Machine-learning estimates (not first-principles results)

ML-r²SCAN run on crystalline Ta3HfN4 electrode on a-HfSiO4, with 2 O/nm² at the interface (remark: a learned potential made the glass; this method failed a lab check) finished: effective work function = 5.40 eV
ML-r²SCAN run on Sc3Cd electrode on a-Al2O3 (remark: a learned potential made the glass; this method failed a lab check) finished: effective work function = 3.46 eV
ML-r²SCAN run on BeMo electrode on a-ZrO2 (remark: a learned potential made the glass; this method failed a lab check) finished: effective work function = 3.94 eV
ML-r²SCAN run on crystalline Nb3TaN4 on amorphous Al2O3 with 2 O/nm² between them (remark: a learned potential made the glass; this method failed a lab check) finished: effective work function = 4.43 eV
ML-r²SCAN run on TaSi3 electrode on a-ZrO2, with 7 O/nm² at the interface (remark: a learned potential made the glass; this method failed a lab check) finished: effective work function = 3.91 eV
ML-r²SCAN run on crystalline Mo3VC4 electrode on a-HfO2 (remark: a learned potential made the glass; this method failed a lab check) finished: effective work function = 4.41 eV
ML-r²SCAN run on crystalline In3Sc electrode on a-Al2O3 (remark: a learned potential made the glass; this method failed a lab check) finished: effective work function = 3.76 eV
ML-r²SCAN run on Ti3Mn on amorphous Al2O3 (remark: a learned potential made the glass; this method failed a lab check) finished: effective work function = 3.67 eV
ML-r²SCAN run on Y3W on amorphous Al2O3 (remark: a learned potential made the glass; this method failed a lab check) finished: effective work function = 3.38 eV
ML-r²SCAN run on IrNi electrode on a-HfSiO4 (remark: a learned potential made the glass; this method failed a lab check) finished: effective work function = 4.83 eV
ML-r²SCAN run on crystalline Ir3Cu electrode on a-HfO2, with 4.5 O/nm² at the interface (remark: a learned potential made the glass; this method failed a lab check) finished: effective work function = 5.57 eV
ML-r²SCAN run on largely disordered CaSr electrode on a-HfO2 (remark: a learned potential made the glass; this method failed a lab check) finished: effective work function = 3.22 eV
ML-r²SCAN run on Ca3V on amorphous HfO2 with 4.5 O/nm² between them (remark: a learned potential made the glass; this method failed a lab check) finished: effective work function = 3.30 eV
ML-r²SCAN run on MoW electrode on a-HfO2, with 7 O/nm² at the interface (remark: a learned potential made the glass; this method failed a lab check) finished: effective work function = 4.32 eV
ML-r²SCAN run on crystalline YZrN2 on amorphous ZrO2 with 4.5 O/nm² between them (remark: a learned potential made the glass; this method failed a lab check) finished: effective work function = 3.76 eV
ML-r²SCAN run on crystalline Mo3NbN4 electrode on a-HfO2 (remark: a learned potential made the glass; this method failed a lab check) finished: effective work function = 3.87 eV